Estimates, from a fitted model

# ML-estimated cell parameter a [Å]; ML-estimated indentation hardness [HV]; ML-estimated formation enthalpy per atom [eV/atom]; ML-estimated coefficient of thermal conductivity [W/(m K)]; ML-estimated volume per atom [Å³]
H24K6Li2MnO36W6 (No. 166): 9.61, 187, -1.7, 1.31, 11.8
LuMn2Pd5 (No. 139): 4.027, 369, -0.63, 32.7, 15.9
MnO6Sr2Ta (No. 87): 5.954, 1091, -3.1, 2.97, 12.6
BaMg2N2 (P-3m1): 3.842, 751, -0.9, 4.77, 15.9
AsCdH4NO4 (P63): 8.87, 151, -1.0, 1.11, 10.9
Cl6Cs2LiNd (No. 225): 10.13, 83, -2.5, 0.64, 30
Rb0.98Cs0.02N3 (No. 140): 6.78, 114, 0.00, 1.55, 18.9
LiH3C3S3BrN3 (Pa-3): 10.14, 125, -0.15, 1.65, 15.7
Co5Nb (No. 216): 5.655, 573, -0.11, 23.8, 12.2
Al4LuMn2Ni (No. 166): 7.07, 693, -0.45, 20.8, 15.4
BBrCaH4O4 (No. 85): 7.95, 171, -1.9, 1.62, 10.9
Fe2GaTe (No. 225): 5.002, 362, -0.16, 7.6, 16.8
La5Sn3Cl0.95Br0.05 (No. 193): 10.15, 252, -1.1, 1.08, 30
NiIrAs (P213): 4.418, 374, -0.28, 10.4, 13.2
LaNb7Se19 (No. 150): 9.74, 326, -0.9, 0.98, 23
BeCaH4O4 (No. 142): 7.61, 300, -2.0, 3.57, 8.8